Estimates, from a fitted model

ML-estimated fundamental band gap [eV]:
ZnIn$_2$Se$_{2.25}$Te$_{1.75}$ is 1.61
VCa$_2$Eu$_{0.3}$Pr$_{0.7}$O$_6$ is 2.71
Mn$_{0.99}$Ga$_{0.01}$Se is 3.18
Cu$_{0.8}$Zn$_{0.2}$C$_5$O$_2$N$_3$H$_5$Br is 2.45
Na$_6$Li$_3$BSb$_4$ is 1.24
Ba$_2$As$_{1.62}$Bi$_{0.38}$Se$_5$ is 1.29
LiGa$_{0.7}$In$_{0.3}$O$_2$ is 4.65
Cs$_{0.8}$K$_{0.2}$Tl$_{0.84}$Cl$_3$ is 2.66
ZnIn$_2$Se$_{3.41}$Te$_{0.59}$ (I-42m, #121) is 1.68
CsPbBr$_{2.5}$Cl$_{0.5}$ is 2.46
CsVCdPb$_2$S$_6$ is 1.68
Sc$_2$CdTe$_4$ is 0.80
Lu0.64Er0.36VO4 is 3.65
CrV$_{0.8}$P$_{3.2}$O$_8$ is 2.47
Sn$_4$SBr$_6$ is 2.63
RbAg$_5$Te$_{2.25}$Se$_{0.75}$ is 0.60
VTlZnO$_4$ is 2.93
Ba$_3$NaLi$_3$Bi$_4$ is 0.17
K$_2$ZnSiTe$_4$ is 1.79
Na$_{1.6}$Ca$_3$Ta$_2$C$_{0.4}$O$_9$ is 4.49
Nd$_{0.02}$La$_{0.98}$V$_2$IO$_9$ is 2.93
CuFe0.98Mn0.02O2 is 1.30
CrNb(PbO3)2 is 2.05
Rb2Bi2Ti3O10 is 3.22
La$_3$CsSnSe$_7$ is 2.04
NaCrPdS4 is 0.95
Fe$_{0.98}$Cr$_{0.02}$Se is 0.87
YTlSe$_2$ is 1.54
AgH8C6Cl0.1Br0.9N2 is 2.54
EuCu3Co4O12 is 0.10
Sr6Al4B14O33 is 5.62
Ba$_2$Re$_3$P$_4$O$_{18}$ is 2.04